Machine-learning estimates, not calculations

a tetragonal TaAs(001)/tetragonal Co2B(110) stack was studied in estimated r2SCAN+rVV10, where its work of separation per unit area equals 4.7 J m-2.
Fm-3m Cu(111) on P-6m2 ZrTe(10-11) was studied in estimated r2SCAN+rVV10, where its work of separation per unit area equals 2.5 J m-2.
Within estimated r2SCAN+rVV10, the TiO2(101) (anatase type)/AgMg(110) interface (remark: this method failed a lab check: a work of adhesion's change between two substrates) is found to have an interface separation energy of 1 J m-2.
I41/amd Sn(100) on P63/mmc CuScO2(10-10) was studied in estimated r2SCAN+rVV10 (remark: this method failed a lab check: work of separation), where its work of separation per unit area equals 0.5 J m-2.